Machine-learning estimates, not calculations

Calculations on N on the Si site next to a K atom at an interstitial site in 4H-SiC [P63mc] with estimated HSE06 (remark: shallow levels aren't counted) yield a transition level above valence band (+2/+1) of 1.17 eV.
Calculations on a Li_i interstitial beside a Nb_Hf substitution in monoclinic HfO2 [P21/c] with ML-estimated HSE06 yield a binding energy in the neutral charge state of 1.45 eV.